## orthorhombic SrGeTe₂ (space group #26)
ML-r2SCAN+rVV10 and r2SCAN results
largest electromechanical coupling k_t²: 2.18 %